Predictions of a model fitted to DFT for real and hypothetical materials (not simulated directly).

[ML-r²SCAN] cubic AuRuIrSi [F-43m, No. 216]: ħω_p = 5.70 eV
[ML-HSE06] K2ZnCo6NiO16 [R-3m]: estimated electronic band gap = 2.42 eV
[ML-r²SCAN+rVV10] NiAl(110)/La-terminated X1 oxyorthosilicate-type La2SiO5(010) stack (remark: this method failed a lab check): work of separation = 1.00 J/m^2
[ML-r²SCAN] tetragonal Sr2Ge3 [P41212, No. 92]: ρ(300 K) = 118 uOhm cm
[ML-r²SCAN+rVV10 with HSE06 band edges] monolayer MoSi2N4 on As(01-12) (remark: this method failed a lab check): n-type Schottky barrier = 0.78 eV
[ML-r²SCAN+rVV10] triclinic Al16Te5Pt4Se15 [P-1, No. 2]: ΔHf = -0.84 eV per atom
[ML-r²SCAN+rVV10] RbInSiTe2P [C2/m]: effective hole mass = 0.87 m_e
[ML-r²SCAN] Co2B [I4/mcm], (211) surface: adsorption energy E_ads of F at the r2SCAN level = -0.89 eV
[ML-r²SCAN+rVV10] FeB-type ZrGe(001) on a rhombohedral MgCO3(10-14) substrate (remark: this method failed a lab check): work of separation = 0.63 J/m^2
[ML-r²SCAN+rVV10] orthorhombic K4Nb4Re3O15 [Fmm2, No. 42]: K0 = 183 GPa
[ML-r²SCAN+rVV10 with HSE06 band edges] hexagonal Nd(0001)/hexagonal InGaO3(0001) (remark: this method failed a lab check; 4f levels left out): n-type Schottky barrier = -0.47 eV
[ML-r²SCAN, quasi-harmonic to first order] tetragonal MnNi7Mo2 [I4/m, No. 87]: direction-averaged linear expansion coefficient αL(300 K) computed with the r2SCAN functional = 9.8 ppm/°C